Neural-network predictions for known or invented materials.

We ran ML-r2SCAN+rVV10 on Ge₉S₆₄Te₂₇ glass (remark: a learned potential made the glass) and found that its density is 3.47 g/cm³.
We ran ML-r2SCAN+rVV10 on amorphous Al47Zr31Hf22 oxide (remark: a learned potential made the glass) and found that its density is 5.60 g/cm³.
We ran ML-r²SCAN on Ta₆₄Ti₁₈W₁₈ glass (remark: a learned potential made the glass) and found that its density is 14.65 g/cm³.
When Ga₁₀Sn₅₅Te₃₅ glass is calculated with ML-r2SCAN+rVV10 (remark: a learned potential made the glass), the density is 5.86 g/cm³.
We ran ML-r2SCAN+rVV10 on Ga₀.₆₈Y₀.₃₂O₁.₅ glass (remark: a learned potential made the glass) and found that its density is 5.19 g/cm³.
When amorphous B61Si20Ba19 oxide is calculated with ML-r2SCAN+rVV10 (remark: a learned potential made the glass), the density is 3.05 g/cm³.
We ran ML-r2SCAN+rVV10 on As₂₁Ge₄₈Se₂₀Te₁₁ glass (remark: a learned potential made the glass) and found that its density is 5.05 g/cm³.
When Ta₀.₅Ti₀.₂₇Ge₀.₂₃O₂.₂₅ glass is calculated with ML-r2SCAN+rVV10 (remark: a learned potential made the glass), the density is 5.92 g/cm³.
When B₂₁Co₆₂Fe₁₀Y₇ glass is calculated with ML-r²SCAN (remark: a learned potential made the glass), the density is 7.63 g/cm³.
When Si₀.₆₈P₀.₃₂O₂.₁₆ glass is calculated with ML-r2SCAN+rVV10 (remark: a learned potential made the glass), the density is 2.33 g/cm³.
When amorphous P58Y31S11 oxide is calculated with ML-r2SCAN+rVV10 (remark: a learned potential made the glass), the density is 3.35 g/cm³.
We ran ML-r2SCAN+rVV10 on Nb₀.₃₇Zr₀.₃₂Ti₀.₃₁O₂.₁₈₅ glass (remark: a learned potential made the glass) and found that its density is 4.69 g/cm³.
We ran ML-r2SCAN+rVV10 on amorphous Hf81Si9Zr5Co5 oxide (remark: a learned potential made the glass) and found that its density is 8.54 g/cm³.
When Ge₅₆S₁₄Se₃₀ glass is calculated with ML-r2SCAN+rVV10 (remark: a learned potential made the glass), the density is 4.55 g/cm³.
When Al₀.₄₅Hf₀.₃₈Y₀.₁₇O₁.₆₉ glass is calculated with ML-r2SCAN+rVV10 (remark: a learned potential made the glass), the density is 6.32 g/cm³.
When amorphous Ni57Co26B17 is calculated with ML-r²SCAN (remark: a learned potential made the glass), the density is 8.50 g/cm³.
We ran ML-r²SCAN on B₁₉Fe₅₉Si₂₂ glass (remark: a learned potential made the glass) and found that its density is 6.52 g/cm³.
When B₀.₃₅Ge₀.₃W₀.₂Ta₀.₁₅O₂.₁ glass is calculated with ML-r2SCAN+rVV10 (remark: a learned potential made the glass), the density is 4.30 g/cm³.
We ran ML-r2SCAN+rVV10 on amorphous Ta72Zn14Si14 oxide (remark: a learned potential made the glass) and found that its density is 6.72 g/cm³.
When Fe₆₉P₁₅Si₁₆ glass is calculated with ML-r²SCAN (remark: a learned potential made the glass), the density is 6.75 g/cm³.
When Si₀.₅₅Ca₀.₂₃Mg₀.₂₂O₁.₅₅ glass is calculated with ML-r2SCAN+rVV10 (remark: a learned potential made the glass), the density is 2.71 g/cm³.
We ran ML-r2SCAN+rVV10 on amorphous B64N36 oxide (remark: a learned potential made the glass) and found that its density is 2.62 g/cm³.
We ran ML-r2SCAN+rVV10 on amorphous Si78B14Y8 oxide (remark: a learned potential made the glass) and found that its density is 2.41 g/cm³.
We ran ML-r2SCAN+rVV10 on Al₁₁Se₈₉ glass (remark: a learned potential made the glass) and found that its density is 4.08 g/cm³.
We ran ML-r2SCAN+rVV10 on La₀.₄₂W₀.₃₁Nb₀.₂₇O₂.₂₃₅ glass (remark: a learned potential made the glass) and found that its density is 5.83 g/cm³.
When amorphous Zr58La24Ti18 oxide is calculated with ML-r2SCAN+rVV10 (remark: a learned potential made the glass), the density is 5.46 g/cm³.
When Bi₄₅Ge₂Si₅₃ glass is calculated with ML-r2SCAN+rVV10 (remark: a learned potential made the glass), the density is 5.77 g/cm³.
We ran ML-r2SCAN+rVV10 on B₀.₄₆Si₀.₄₁P₀.₁₃O₁.₈₃₅ glass (remark: a learned potential made the glass) and found that its density is 2.11 g/cm³.
When AlBSiOxNy glass (Al:B:Si = 73:21:6, O:N = 92:8) is calculated with ML-r2SCAN+rVV10 (remark: a learned potential made the glass), the density is 2.90 g/cm³.
We ran ML-r2SCAN+rVV10 on SiYCaOxNy glass (Si:Y:Ca = 64:31:5, O:N = 65:35) (remark: a learned potential made the glass) and found that its density is 3.61 g/cm³.
When Ga₁₆Se₄Te₈₀ glass is calculated with ML-r2SCAN+rVV10 (remark: a learned potential made the glass), the density is 5.52 g/cm³.
We ran ML-r2SCAN+rVV10 on Hf₀.₅₃Si₀.₂₄Al₀.₁₂Ti₀.₁₁O₁.₉₄ glass (remark: a learned potential made the glass) and found that its density is 6.43 g/cm³.